Q: What does ML-r²SCAN+rVV10 give for the (20-1) facet of monoclinic Cl6FrTl5 [No. 12]?
A: The ionization energy is 5.74 eV.

Task: estimate the ML-r²SCAN result for the (010) facet of triclinic Al3LiMo6Se8 [No. 2].
Answer: ionization energy 4.88 eV

Q: What does ML-r²SCAN give for the (101) surface of AgMgPS4 [I-4]?
A: The ionization energy is 6.13 eV.

Task: estimate the ML-r²SCAN result for the (001) surface of Nb2O5 [C2/m].
Answer: ionization energy 8.56 eV

Task: estimate the ML-r²SCAN result for the (100) facet of tetragonal Ba3O5Ti [No. 108].
Answer: ionization energy 2.85 eV

Q: What does ML-r²SCAN give for the (10-14) facet of rhombohedral Ac2CoO6W [No. 148]?
A: The ionization energy is 3.66 eV.

Task: estimate the ML-r²SCAN result for the (3-1-21) facet of rhombohedral AsCdKO4 [No. 148].
Answer: ionization energy 6.07 eV

Q: What does ML-r²SCAN+U give for the (101) facet of orthorhombic GeO6W2 [No. 60]?
A: The ionization energy is 5.48 eV.

Q: What does ML-r²SCAN give for the (110) facet of tetragonal Ag2O4Se [No. 121]?
A: The ionization energy is 6.63 eV.

Task: estimate the ML-r²SCAN+U result for the (010) facet of orthorhombic BaCoO5Sm2 [No. 71] (remark: 4f levels left out).
Answer: ionization energy 4.82 eV

Q: What does ML-r²SCAN give for the (20-1) facet of monoclinic AlF5Na [No. 15]?
A: The ionization energy is 9.56 eV.

Task: estimate the ML-r²SCAN+rVV10 result for the (010) surface of Ag2MgWS4 [P-1].
Answer: ionization energy 5.16 eV